# Estimates from a network trained on simulations for materials that may not exist (not simulated directly)

Calculations on SrCd2O3 (space group Cmcm) with ML-HSE06 yield a predicted band gap of 1.78 eV.
Calculations on SrCa2MoN4 (space group Pmn21, #31) with ML-HSE06 yield a predicted band gap of 3.58 eV.